compound  theory  remark  predicted band gap (tail states included) [eV]
amorphous Si82Sr12Ta6 oxide  ML-HSE  a learned potential made the glass  5.34